amorphous In0.7Ga0.17Zn0.09Hf0.04O1.475
functional: ML-r2SCAN+rVV10
remark: a learned potential made the glass
density ρ: 6.69 g/cm³